Estimates, from a fitted model

# ML-estimated highest phonon frequency [meV]; ML-estimated Debye temperature [K]; ML-estimated elastic modulus [gigapascals]
Sr3(SbO4)2: 96.2 384 130
SrCu2SnTe4: 24.2 186 43
CsKLa2MoO7: 105 285 73
In0.92Al0.08: 19.4 125 22
Na2PtN2: 100.0 321 90
C(PO3)2: 198 370 40
AgNa3(PtO3)2: 70.6 311 100
RbMnGaH12N6: 389 369 41
P-3c1 Eu4Ta2O9: 86.4 339 140
Na4MgMo3O12: 114 385 68
CuH2: 219 412 75
KNbSe3: 35.2 175 35
AgMnO3Tb: 73.9 310 100
Rb1.9K0.1IrF6: 74.6 196 31
MnGaF2: 49.4 320 68
Ca0.96Zn0.04S: 32.0 426 100
fluorine: 137 157 9
caesium selenide: 12.7 114 15
Tb2Sb2P2O11: 130 366 100
P2_1/c EuGeSe5Tl2: 35.1 141 30
Ca2Y4FeMo3O18: 105 431 130
Ba2CrO3Cl: 77.0 297 90
TaSiGa: 50.9 393 240
FeRhGe3: 35.4 322 160
KAl(NH2)4: 422 417 39
Li4ZrTe2O8: 95.8 373 80
YMoO3: 81.4 497 190
RbHBr0.2Cl1.8: 181 171 16
Li3ClO: 63.8 617 100
CdTe0.6Se0.4: 22.3 167 41
Ca2NiC2: 149 391 90
NiH2: 146 589 160